B3TaO7 (space group P21) | ML-HSE | static dielectric constant ε$_0$: 8.6